A fitted model's guesses for possibly hypothetical materials.

At the ML-r²SCAN level, the (0001) surface of Ba5Ga2Ag6Bi2As [P-6m2] shows a work function φ of 2.24 eV.
At the ML-r²SCAN level, the (11-21) face of hexagonal Sc3B5W [P-62m, hexagonal] shows a work function φ of 3.72 eV.
At the ML-r²SCAN level, the (112) face of tetragonal La2CoRuGe2 [P-4m2, tetragonal] shows a work function φ of 3.29 eV.
According to ML-r²SCAN, the (10-17) face of rhombohedral Y5Co2B6 [R-3m, rhombohedral] has a work function φ of 3.18 eV.